Surrogate-model predictions

We ran ML-estimated HSE06 on H on the Si sublattice immediately neighbouring a single P atom replacing Si in 4H-SiC and found that its Fermi-level-dependent binding energy at mid-gap is 0.98 eV.
When the As_Sr-Ba_Sr complex in antiferrodistortive SrTiO3 is calculated with ML-HSE06, the neutral binding energy is -0.01 eV.
When a complex of Se occupying one O site and Zr at an interstitial site at nearest-neighbour separation in monoclinic ZrO2 in P21/c is calculated with ML-estimated HSE06, the E_B (neutral) is 0.5 eV.
We ran ML-estimated HSE06 on the complex formed by a H interstitial and a vanadium interstitial in bixbyite In2O3 in Ia-3, cubic and found that its pair binding energy ((H_i–vanadium_i) (q = +4) formed from H_i (q = +1) + vanadium_i (q = +3), > 0 is attractive) is -0.86 eV.
When zinc on the cadmium site paired with interstitial cobalt in cubic CdTe is calculated with ML-estimated HSE06, the binding energy of the +2 complex is 0.1 eV.
When the Li_Hf-W_Hf complex in monoclinic HfO2 in P21/c is calculated with estimated HSE06, the binding energy at E_F = the conduction band's bottom is -0.85 eV.
We ran ML-predicted HSE06 on the B_Ga-Sr_Ga pair in wurtzite GaN and found that its E_B (neutral) is 1.02 eV.
When B on Ge's site next to interstitial Cu in zinc-blende SiGe in F-43m (an ordered alloy) is calculated with estimated HSE06, the binding energy for all-neutral constituents is 1.56 eV.
When Hf substituting for In beside Ba replacing a Ga atom in crystalline InGaZnO4, with Ga and Zn ordered in rows is calculated with ML-HSE06, the E_B (neutral) is 2.35 eV.
When interstitial Cl beside Ga substituting for Ge in germanium is calculated with ML-HSE06, the energy gain upon Ga_Ge(-1) + Cl_i(+1) → Ga_Ge–Cl_i(0) is 0.68 eV.
When one Cu atom in place of a host Sc atom immediately neighbouring one Fe atom in place of a host Sc atom in bixbyite Sc2O3 is calculated with estimated HSE06, the fixed-charge binding energy for Cu_Sc(+1) + Fe_Sc(+1) → Cu_Sc–Fe_Sc(+2) is 0.4 eV.
We ran ML-estimated HSE06 on the nearest-neighbour configuration of S occupying one C site and N at an interstitial site in diamond and found that its binding energy evaluated at the conduction band's bottom is 2.28 eV.
We ran ML-predicted HSE06 on one Hf atom in place of a host In atom adjacent to Ta occupying one In site in zinc-blende InP in F-43m and found that its binding energy (positive if they attract) (Hf_In(+1) + Ta_In(0) → Hf_In–Ta_In(+1)) is 0.1 eV.
When the first-neighbour pair formed by a vacant Ti site and the Si_Ti substitutional defect in rutile TiO2 is calculated with ML-HSE06, the energy gain upon Si_Ti(0) + v_Ti(0) → Si_Ti–v_Ti(0) is 0.31 eV.
When interstitial C next to interstitial Mn in β-Si3N4 is calculated with ML-HSE06, the binding energy (positive if they attract) (C_i(-2) + Mn_i(0) → C_i–Mn_i(-2)) is 1.42 eV.
We ran ML-HSE06 on the Be_i-Li_i pair in α-quartz SiO2 in P3221 and found that its binding energy (positive if they attract) (between neutral defects) is 0.65 eV.
We ran ML-estimated HSE06 on the nearest-neighbour pair of S occupying one O site and substitutional Sn on the Al site in alpha-Al2O3 in R-3c and found that its binding energy in the neutral charge state is 0.52 eV.
When the first-neighbour pair formed by Cl at an interstitial site and substitutional Zr on the Ga site in beta-Ga2O3 in C2/m is calculated with surrogate HSE06, the binding energy for all-neutral constituents is 1.51 eV.
We ran ML-HSE06 on a nearest-neighbor pair of a Te atom occupying a Si site and O replacing a Si atom in diamond cubic Si in Fd-3m and found that its E_B (neutral) is 2.56 eV.
When a nearest-neighbor pair of substitutional P on the N sublattice and Fe in place of one Al atom in wurtzite AlN is calculated with surrogate HSE06, the binding energy (positive if they attract) (Fermi level at the valence band's top) is 0.95 eV.
When a complex of In substituting for Ge and a Co atom at an interstitial site in quartz-type GeO2 is calculated with estimated HSE06, the fixed-charge binding energy (q = 0) is 1.09 eV.
We ran ML-HSE06 on the Fe_Si-P_Si pair in hafnon, HfSiO4 and found that its binding energy of the pair in charge state -1 is 0.74 eV.
When substitutional Nb on the Zn site immediately neighbouring substitutional Fe on the Zn site in zinc-blende ZnS in F-43m is calculated with ML-estimated HSE06, the binding energy for all-neutral constituents is 0.23 eV.
We ran surrogate HSE06 on the first-neighbour pair formed by substitutional La on the Zr site and the Cl_i defect in zircon, ZrSiO4 and found that its neutral binding energy is 3.59 eV.